Estimated by a model fitted to DFT

Formula	System	Functional	Remark	(−3/−4) charge transition level above the VBM [eV]
hafnon (hafnium silicate)	pair made of a Si vacancy and a vanadium interstitial defect	estimated HSE06	shallow levels aren't counted	7.14